ML estimates for known or invented materials (not simulated directly)

formula  space group  theory  result
SrSc2Se4  #63  ML-r²SCAN with spin–orbit coupling  r2SCAN gap with the coupling 0.85 eV
Au2Bi3  #167  ML-r²SCAN+rVV10  permittivity at 633 nm (ε2) 23.8
K2PaBr2Cl4  I4/mmm  ML-r²SCAN+rVV10 shifted to the HSE06 gap  refractive index at 589 nm (across c) 1.68
LaScRh2Ga2  #164  ML-r2SCAN  interband ε2 (3 eV) 12.1